# Values estimated by a neural network (not calculations)

| formula | theory | remark | formation energy relative to the pure elements [eV per atom] |
|---|---|---|---|
| amorphous Hf59Al41 oxynitride with 26% N | ML-r2SCAN+rVV10 | a learned potential made the glass | -2.97 |
| amorphous Cu64La16Si12Hf8 oxide | ML-r2SCAN+rVV10 | a learned potential made the glass | -2.23 |